# ML estimates for possibly hypothetical materials (not first-principles results)

ML-r2SCAN meta-GGA gives the point defect V_Te× in ZnHfTeO₆ in P-31c (μ_Te at the Te-rich limit) a ΔEf of 10.15 eV.